Compound & Theory & Result \\
\hline
Pnma Cs2S(100) grown on Pmn21 Cu2CdSiSe4(110) & ML-r²SCAN+rVV10 with HSE06 band edges & VBO (Cs2S relative to Cu2CdSiSe4) 0.48 eV \\
P-3m1 HfS2(0001) on Fd-3m Ge(100) & ML-r²SCAN+rVV10 with HSE06 band edges & VBO (HfS2 relative to Ge) -1.44 eV \\